Neural-network predictions for materials that may not exist.

## Sr$_{3}$SnBiO$_{6}$ [R$\bar{3}$c, #167]
ML-r²SCAN results
shear modulus: 43.4 GPa

## a-Se$_{0.58}$Ge$_{0.33}$S$_{0.09}$
an ML model of a learned potential results
density: 3.78 g/cm³

## a-SiO$_{2}$/(Ac,Ca)O$_{x}$/a-HfO$_{2}$ (interlayer with Ac:Ca = 50:50 and 10.9×10¹⁴ cations cm⁻²)
ML-r²SCAN results
remark: a learned potential made the glass; this method failed a lab check; the HfO2 is largely crystalline
threshold shift: -0.766 V

## Sr$_{3}$Ca$_{4}$Ga$_{18}$Ni$_{4}$Pd$_{9}$ [P4/mmm, #123]
ML-r²SCAN results
bulk modulus: 81 GPa

## HfNi$_{3}$ [Pmmn, #59]
ML-r²SCAN+rVV10 results
shear modulus: 78 GPa

## Si [P63/mmc], interstitial H
ML-HSE results
remark: further charges may be stable
transition level above valence band (+1/0): 0.54 eV

## ScInSe$_{3}$ [R3m, #160], (11$\bar{2}$0) surface
ML-r²SCAN+rVV10 results
surface energy: 0.76 J/m²

## Tc4CoIr3 [Amm2], (113) surface
ML-RPBE results
adsorption energy of H by RPBE: -0.58 eV